Estimates for ideal, clean interfaces

Formula	Theory	Remark	Work of separation [J/m²]
hexagonal strontium (101̄0)/cubic Ni₃Ge (100) interface	surrogate r²SCAN+rVV10	-	2.56
C2/m CuAl(10-1) on C2/m MnPS3(001)	surrogate r²SCAN+rVV10	this method failed a lab check: work of separation	0.58
fcc platinum (111)/rhombohedral barium hexafluorotitanate (101̄0) interface	surrogate r²SCAN+rVV10	this method failed a lab check: work of separation	0.36
Ta-terminated ε-TaN-type tantalum nitride (0001)/rhodium (111) interface	surrogate r²SCAN+rVV10	this method has passed no lab check, and failed one on pairs that react	6.81
Pnma SrRuO3(100) on F-43m GaAs(100)	surrogate r²SCAN+rVV10	this method failed a lab check: work of separation	1.78
cubic SrMg (100)/rock-salt terbium arsenide (100) interface	surrogate r²SCAN+rVV10	-	1.6
orthorhombic Rb₂PtS₂ (013)/monoclinic tantalum oxynitride (111̄) interface	surrogate r²SCAN+rVV10	-	1.06
palladium monosilicide (111)/nickel (111) interface	surrogate r²SCAN+rVV10	this method has passed no lab check, and failed one on pairs that react	3.61
tetragonal FeNi (100)/orthorhombic platinum digermanide (101) interface	surrogate r²SCAN+rVV10	-	2.76
cubic dititanium carbide (110)/tantalum nitride (101̄0) (P6̄m2) interface	surrogate r²SCAN+rVV10	-	3.17
I4/mmm Na2HgO2(110) on Fm-3m K2PdCl6(100)	surrogate r²SCAN+rVV10	-	0.23
perovskite yttrium chromite (001)/monoclinic lanthanum tantalate (001) interface	surrogate r²SCAN+rVV10	-	1.97
orthorhombic V₃B₄ (001)/orthorhombic ruthenium diantimonide (101) interface	surrogate r²SCAN+rVV10	this method failed a lab check: work of separation	3.49
fcc aluminum (100)/cubic scandium trialuminide (100) interface	surrogate r²SCAN+rVV10	-	2.59
orthorhombic sodium pentasulfide (001)/monoclinic zirconium trisulfide (001) interface	surrogate r²SCAN+rVV10	-	0.27
hexagonal lead iodide (0001) [4H polytype]/cubic germanium (100) interface	surrogate r²SCAN+rVV10	-	0.26